| Compound | Space group | Case | Functional | Hydrogen adsorption energy E_ads at the HSE06-D4 level [eV] |
|---|---|---|---|---|
| Na2MoO4 | Pnma, no. 62 | (001) slab | an ML model of the study of adsorption in HSE06+D4 (starting from r2SCAN's structures) | 0.87 |